Within ML-r2SCAN meta-GGA, CaCo$_4$Zn$_8$ (space group I4/mmm) is found to have a lateral contraction ratio ν of 0.299.
Cr$_5$As$_4$ (space group P$\bar{3}$1m) was studied in ML-r2SCAN meta-GGA, where its lateral contraction ratio ν equals 0.217.
InTi$_2$V$_2$S$_8$ (space group Imm2) was studied in ML-r2SCAN meta-GGA, where its lateral contraction ratio ν equals 0.260.
Within ML-r2SCAN meta-GGA, Ti$_6$CuAu (space group I4/mmm) is found to have a lateral contraction ratio ν of 0.311.